Calculated results with some random noise added

zircon-type hafnium silicate, V_O–P_Si complex / approximate DFT-HSE06 / transition level below conduction band (+1/-1): 1.36 eV
β-Ga2O3 (C2/m), Ca on Ga's site next to N on O's site / approximate DFT-HSE06 / transition level below conduction band (-1/-2): 1.21 eV
wurtzite GaN (P63mc), In on Ga's site next to a vacancy of N / approximate DFT-HSE06 (remark: at or just beyond a band edge in HSE06) / transition level below conduction band (0/-1): 0.2 eV
alpha-quartz SiO2 (P3221), C on O's site next to Hf on Si's site / approximate DFT-HSE06 (remark: C_O–Hf_Si(+2) may not be converged; C_O–Hf_Si(+1) may not be converged; the host may rearrange around C_O–Hf_Si(+1); the host may rearrange around C_O–Hf_Si(+2)) / transition level below conduction band (+2/+1): 4.97 eV
c-boron nitride, H_i–O_N complex / approximate DFT-HSE06 / transition level below conduction band (+2/0): 3.02 eV
α-quartz GeO2 (P3121), N on O's site next to N on O's site / approximate DFT-HSE06 (remark: the host may rearrange around N_O–N_O(+2)) / transition level below conduction band (+2/+1): 3.97 eV
cubic diamond (carbon), Mg_C–B_C complex / approximate DFT-HSE06 / transition level below conduction band (-1/-2): 1.44 eV
hexagonal lanthanum oxide (P-3m1), Sr_La / approximate DFT-HSE06 (remark: the host may rearrange around Sr_La(+1)) / transition level below conduction band (+1/0): 5.54 eV
silicon (Si), V_Si / approximate DFT-HSE06 / transition level below conduction band (+2/+1): 0.85 eV
rutile titanium dioxide, H_i–V_Ti complex / approximate DFT-HSE06 (remark: sensitive to the host's soft mode; the host may rearrange around v_Ti–H_i(+1)) / transition level below conduction band (+1/-3): 2.55 eV
monoclinic IGZO (InGaZnO4) (P2/m), W_In–Hf_In complex, long-range-ordered alloy / approximate DFT-HSE06 (remark: Hf_In–W_In(+4) may not be converged) / transition level below conduction band (+4/+3): 1.06 eV
2H-molybdenum disulfide, Re_Mo / approximate DFT-HSE06 (remark: the donor level of Re_Mo is probably too deep) / transition level below conduction band (+1/0): 0.48 eV